Estimates for ideal, clean interfaces

compound, functional, remark, work of separation [J/m²]
P-3m1 TiSe2(0001) on P3121 IrGe4(0001), surrogate r2SCAN+rVV10, -, 1.03
Mo3Ga(110)/Ta2C(10-10) interface, surrogate r2SCAN+rVV10, -, 5.62
Fm-3m MnS(100) on Fm-3m SrO(100), surrogate r2SCAN+rVV10, -, 1.21
P6222 NbSi2(10-10) on Pm-3m YAg(100), surrogate r2SCAN+rVV10, -, 3.4
ThTe(110)/HgCdO2(11-1) interface, surrogate r2SCAN+rVV10, this method failed a lab check: work of separation, 3.44
cubic ZrO2(111)/LuVO4(100) interface, surrogate r2SCAN+rVV10, -, 1.27
Im-3m Fe(110) on F-43m InP(110), surrogate r2SCAN+rVV10, this method failed a lab check: work of separation, 2.48
Mo2C(010)/HfMo2(110) interface, surrogate r2SCAN+rVV10, -, 5.22
Si2N2O(100)/LaYO3(001) interface, surrogate r2SCAN+rVV10, -, 3.25
Cu2SiSe3(010)/CuAlS2(110) interface, surrogate r2SCAN+rVV10, -, 0.99
Fm-3m Na2Se(110) on Imma BaPbO3(001), surrogate r2SCAN+rVV10, -, 0.99
NiSi2(111)/Zr2Si(101) interface, surrogate r2SCAN+rVV10, -, 3.35
CuAu(101) bonded to Si-terminated Ti3SiC2(0001), surrogate r2SCAN+rVV10, "this method has passed no lab check, and failed one on pairs that react", 2.54
WC(10-10)/Ta2Ni(101) interface, surrogate r2SCAN+rVV10, -, 5.44
IrAs3(100)/Ba2SnO4(001) interface, surrogate r2SCAN+rVV10, -, 0.66
Ta2B(101)/perovskite CaSnO3(100) interface, surrogate r2SCAN+rVV10, this method failed a lab check: work of separation, 3.91